Surrogate-model predictions

Compound; Theory; Remark; Work of separation [J m⁻²]
Fd-3m LiGa(100) on I4/mmm WSi2(101); ML-estimated r²SCAN+rVV10; -; 1.95
R-3m Al4C3(0001) on P63mc MgTe(10-10); ML-estimated r²SCAN+rVV10; -; 0.46
Pm-3n V3Si(111) on Fm-3m BaSe(100); ML-estimated r²SCAN+rVV10; this method failed a lab check: work of separation; 1.14
Zr5Te4(110) covered by PtIn2(111); ML-estimated r²SCAN+rVV10; -; 0.94
TiSi(210) covered by HfSiS(001); ML-estimated r²SCAN+rVV10; -; 1.04
ScNi2(100) covered by V3Si(110); ML-estimated r²SCAN+rVV10; -; 4.59
LaMg(110) covered by Cu(110); ML-estimated r²SCAN+rVV10; -; 2.74
TiO(001) covered by Cr(110); ML-estimated r²SCAN+rVV10; -; 2.75